Within ML-DFT (r2SCAN), Ra and Ta on each other's sites in Ra5Ta4O15 in P-3m1 (charge: 0) is found to have a formation energy of a pair of neighbouring anti-site defects of 5.5 eV.